Neural-network predictions for real and hypothetical materials (not calculations)

compound	functional	remark	work of separation [J/m²]
Ni(111) on Al-terminated Ti2AlN(0001)	ML-r2SCAN+rVV10	this method failed a lab check	4.35
Sb(0001) on NiGe(210)	ML-r2SCAN+rVV10	this method failed a lab check	0.95
Cu3Au(111) on TaSi2(11−21) (C40 structure)	ML-r2SCAN+rVV10	this method failed a lab check	3.05
AgMg(110) on WSi2(001) (molybdenum disilicide structure)	ML-r2SCAN+rVV10	this method failed a lab check	2.27
Os(0001) on SrO-terminated SrTiO3(001)	ML-r2SCAN+rVV10	this method failed a lab check	0.82
Pb(001) on ZrC(001)	ML-r2SCAN+rVV10	this method failed a lab check	1.14
Au(111) on Ti-terminated Ti2SC(0001)	ML-r2SCAN+rVV10	this method failed a lab check	4.22
Fe(110) on Pd2Si(10−11)	ML-r2SCAN+rVV10	this method failed a lab check	3.41